Rough figures, taken from calculations and perturbed at random

monoclinic Ga2O3, one H atom in an interstitial position as a nearest neighbour of the O monovacancy by approximate HSE06 (remark: the atom fills the vacancy) => equilibrium binding energy at the conduction band's bottom 0.17 eV
zircon, ZrSiO4, substitutional N on the O site next to N at a site normally held by O by approximate HSE06 => binding energy of the 0 complex 1.81 eV
4H-SiC, C_Si substitution next to substitutional Cl on the C sublattice by approximate HSE06 (remark: C_Si–Cl_C can rearrange into a lower defect) => binding energy, neutral complex from neutral partners 2.29 eV
wurtzite ZnO, complex of a single Al atom replacing Zn and Na on the Zn sublattice at nearest-neighbour separation by approximate HSE06 (remark: a level of Na_Zn may be missing) => association energy for Al_Zn(+1) + Na_Zn(-1) → Al_Zn–Na_Zn(0) 0.58 eV
HfZrO4 (Pc), La_Hf-La_Zr pair, an ordered alloy by approximate HSE06 => defect-pair binding energy for La_Hf(-1) + La_Zr(-1) → La_Hf–La_Zr(-2) -0.07 eV
SiGe, ordered as zinc blende (the real alloy is random), interstitial H next to interstitial O by approximate HSE06 => binding energy (positive if they attract) (H_i(+1) + O_i(0) → H_i–O_i(+1)) 0.52 eV
cubic BN, C in place of one B atom next to C replacing a B atom by approximate HSE06 => binding energy of the pair in charge state 0 1.83 eV
rhombohedral LaAlO3, Sr_La-H_i complex by approximate HSE06 => charge-conserving binding energy for Sr_La(0) + H_i(+1) → Sr_La–H_i(+1) 0.53 eV
wurtzite BeO, nearest-neighbor pair of interstitial H and F replacing an O atom by approximate HSE06 => binding energy (positive if they attract) (Fermi level at the valence band's top) -0.91 eV
tetragonal SrTiO3 (I4/mcm), single Al atom replacing Ti and F at a site normally held by O side by side by approximate HSE06 (remark: sensitive to the host's soft mode; the perfect host can distort, which the reference lacks) => binding energy associated with Al_Ti(0) + F_O(+1) → Al_Ti–F_O(+1) -0.12 eV
wurtzite GaN, C on Ga's site next to Cd on Ga's site by approximate HSE06 => binding energy for all-neutral constituents 3.45 eV
hafnon, HfSiO4, complex of substitutional Si on the Hf site and Y on the Hf sublattice at nearest-neighbour separation by approximate HSE06 => pair binding energy (Si_Hf(+1) + Y_Hf(-1) → Si_Hf–Y_Hf(0)) 0.4 eV